Rough figures, taken from calculations and perturbed at random

## monoclinic HfO2 (P21/c), one Lu atom in place of a host Hf atom in the first coordination shell of S occupying one O site
approximate HSE06 results
remark: a level of Lu_Hf–S_O may be missing
transition level above valence band (+3/+1): 1.65 eV

## alpha-Al2O3 (R-3c), nearest-neighbor pair of a vacant O site and F at an O site
approximate HSE06 results
transition level above valence band (+3/+2): 3.31 eV

## β-Ga2O3, S on O's site next to a vacancy of Ga
approximate HSE06 results
remark: S_O–v_Ga(+3) can rearrange into a lower defect; S_O–v_Ga can rearrange into a lower defect; v_Ga(+1) can rearrange into a lower defect; the host may rearrange around v_Ga(+1); v_Ga can rearrange into a lower defect
charge-conserving binding energy for S_O(+2) + v_Ga(+1) → S_O–v_Ga(+3): 7.1 eV

## hexagonal BN, N replacing a B atom next to Si replacing a B atom
approximate HSE06 results
CBM-referenced depth of ε(+2/+1): 4.36 eV

## 4H-SiC (P63mc), single Si vacancy as a nearest neighbour of one As atom in place of a host Si atom
approximate HSE06 results
remark: As_Si–v_Si can rearrange into a lower defect
-1/-2 ionization level above the VBM: 2.05 eV

## 2H-AlN, Ti at a site normally held by Al directly beside Zr substituting for Al
approximate HSE06 results
transition level above valence band (0/-1): 4.61 eV

## diamond, O_C-O_C pair
approximate HSE06 results
ε(+1/0) referenced to the valence band edge: 2.08 eV

## α-quartz SiO2, C atom occupying an O site paired with a Sn_Si substitution
approximate HSE06 results
remark: C_O–Sn_Si(+3) may not be converged
pair binding energy for a Fermi level at the valence band's top: 3.2 eV